Surrogate-model predictions

formula & functional & remark & work of separation [J/m²] \\
\hline
P63/mmc Dy(10-10) on Pna21 ZnGeN2(010) & surrogate r²SCAN+rVV10 & this method failed a lab check: work of separation & 3.15 \\
hexagonal TaSi₂ (10-10) on a SiO₂ (100) (P4₁2₁2) substrate & surrogate r²SCAN+rVV10 & this method failed a lab check: work of separation & 2.96 \\
Fm-3m Pd(100) on Fd-3m LuIr2(111) & surrogate r²SCAN+rVV10 & - & 4.42 \\
cubic GaN (110) on an orthorhombic Ag₂O₃ (010) substrate & surrogate r²SCAN+rVV10 & - & 2.65 \\
TiN (001)/LiGaO₂ (100) & surrogate r²SCAN+rVV10 & this method failed a lab check: a work of adhesion's change between two substrates & 1.69 \\
H-phase Ti₂AlN (0001) on a cubic LaS (100) substrate & surrogate r²SCAN+rVV10 & - & 2.1 \\
monoclinic Cu₆Sn₅ (001) on a cubic LuMg (110) substrate & surrogate r²SCAN+rVV10 & - & 2.59 \\
cubic PtAl (110) on an orthorhombic Ca₃SiO (001) substrate & surrogate r²SCAN+rVV10 & this method failed a lab check: work of separation & 2.49 \\
Fd-3m YNi2(111) on P4/mmm PdHg(101) & surrogate r²SCAN+rVV10 & - & 2.76 \\
Cu₃Au (111)/Pb-terminated PbTiO₃ (100) & surrogate r²SCAN+rVV10 & this method failed a lab check: a work of adhesion's change between two substrates & 0.75 \\
cubic Mo₃Ge (100) on a cubic ScN (100) substrate & surrogate r²SCAN+rVV10 & this method failed a lab check: work of separation & 2.03 \\
cubic Si (100) on an orthorhombic BiInO₃ (100) substrate & surrogate r²SCAN+rVV10 & - & 1.86 \\
tetragonal Ta₂B (101) on an orthorhombic perovskite LaCrO₃ (100) substrate & surrogate r²SCAN+rVV10 & this method failed a lab check: work of separation & 3.22 \\
rhombohedral RbLaSe₂ (0001) on a cubic LiBr (100) substrate & surrogate r²SCAN+rVV10 & - & 0.17 \\
Pna21 BiInO3(100) on Pm-3m UO3(110) & surrogate r²SCAN+rVV10 & - & 1.88 \\
Fm-3m PbTe(110) on I-42m Cu2ZnGeS4(110) & surrogate r²SCAN+rVV10 & - & 0.48 \\
B2 PrCd (111) on a palmierite-type Sr₃V₂O₈ (0001) substrate & surrogate r²SCAN+rVV10 & this method failed a lab check: work of separation & 1.51 \\
rhombohedral Pt₃Te₄ (0001) on a tetragonal PtS (100) substrate & surrogate r²SCAN+rVV10 & this method failed a lab check: work of separation & 1.14 \\
3C-Ag (110) on a hexagonal Pt₂Si₃ (0001) substrate & surrogate r²SCAN+rVV10 & - & 1.99 \\
Cmcm BaPd(010) on R-3m As(0001) & surrogate r²SCAN+rVV10 & - & 0.8 \\
tetragonal TaRu (101) on a rhombohedral CuAlO₂ (11-20) substrate & surrogate r²SCAN+rVV10 & this method failed a lab check: work of separation & 2.53 \\
A15 Nb₃Te (100) on a tetragonal TiGa₃ (001) substrate & surrogate r²SCAN+rVV10 & - & 3.31 \\
rhombohedral double perovskite Ba₂BiSbO₆ (0001) on a rhombohedral CsICl₂ (11-20) substrate & surrogate r²SCAN+rVV10 & - & 0.34 \\
hexagonal Zr (10-10) on an orthorhombic AuSn₄ (110) substrate & surrogate r²SCAN+rVV10 & - & 2.84 \\